Estimated by a model fitted to DFT

ThNi2(0001) deposited on Co2MnSn(111) by ML-r²SCAN+rVV10 -> work of separation 4.85 J m-2
InP(111)A deposited on hexagonal MoS2(0001) by ML-r²SCAN+rVV10 -> work of separation 0.32 J m-2
Ho(10-11) deposited on AlInN2(110) [wurtzite (10-10)] by ML-r²SCAN+rVV10 (remark: this method failed a lab check: work of separation) -> work of separation 2.97 J m-2
CuAl2(110) deposited on LiAlGe(110) by ML-r²SCAN+rVV10 (remark: this method failed a lab check: work of separation) -> work of separation 1.47 J m-2
Ru(0001) deposited on NbSi2(10-11) by ML-r²SCAN+rVV10 -> work of separation 4.64 J m-2
film of Co(0001) on TaN-terminated TaN(11−21) (ε-TaN structure) by ML-r²SCAN+rVV10 (remark: this method has passed no lab check, and failed one on pairs that react) -> work of separation 3.49 J m-2
Im-3m Nb(100) on P6222 TaGe2(10-10) by ML-r²SCAN+rVV10 -> work of separation 4.05 J m-2
WP2(010) deposited on LaNi2(100) by ML-r²SCAN+rVV10 -> work of separation 3.21 J m-2